A fitted model's guesses for known or invented materials (not calculations):

Task: estimate the ML-r2SCAN+rVV10 result for amorphous N41Si28H31 at 2.031 g/cm³ (remark: a learned potential made the glass).
Answer: formation energy per atom -0.75 eV atom⁻¹

Q: What does ML-r²SCAN give for Ba₂CrCs₃O₁₂OsTl₃ [Fm3̄m] (remark: without LO-TO splitting)?
A: The highest phonon wavenumber at q = 0 (without LO–TO splitting) is 719 cm⁻¹.